At the ML-r2SCAN meta-GGA level, Ga26BiAs27 (F-43m) (remark: without LO-TO splitting) shows a highest zone-center phonon frequency of 262 cm⁻¹.

At the ML-PBEsol with spin–orbit coupling level, Mg₃Au₂Bi (F222) shows a resistivity at 300 K of 30.2 μΩ cm.